Estimated by a model fitted to DFT

ML-estimated r2SCAN+rVV10 gives tetragonal Zr3Te(100) on hexagonal SrAg5(10-10) a W_sep of 2.02 J/m2.
ML-estimated r2SCAN+rVV10 predicts that orthorhombic BiTi8O7(010) on rhombohedral Sb(0001) has a W_sep of 0.65 J/m2.
ML-estimated r2SCAN+rVV10 predicts that tetragonal Sn(110) on orthorhombic Na2PtO2(001) (remark: this method failed a lab check: work of separation) has a W_sep of 0.48 J/m2.
ML-estimated r2SCAN+rVV10 predicts that cubic MgS(100) on hexagonal YCuO2(10-10) has a W_sep of 1.43 J/m2.
ML-estimated r2SCAN+rVV10 gives fcc Cu(110) on monoclinic Y2Si2O7(010) (remark: this method failed a lab check: work of separation) a W_sep of 1.06 J/m2.
ML-estimated r2SCAN+rVV10 predicts that cubic TiW(110) [bcc (110)] on orthorhombic BaAg2(011) has a W_sep of 1.93 J/m2.
ML-estimated r2SCAN+rVV10 gives Sr(111)/TaC(001) (remark: this method has passed no lab check, and failed one on pairs that react) a W_sep of 1.45 J/m2.
ML-estimated r2SCAN+rVV10 gives sillenite Bi12SiO20(110) on cubic Rb2Se(110) a W_sep of 0.79 J/m2.